Properties predicted by machine learning for known or invented materials (not simulated directly)

## Sc₆Fe₂Te (Immm)
ML-r²SCAN+rVV10 results
remark: without LO-TO splitting
maximum zone-center phonon frequency (no LO-TO splitting): 290 1/cm

## Ga32As8P23N (I-42m)
ML-DFT-r2SCAN results
predicted energy band gap: 1.36 eV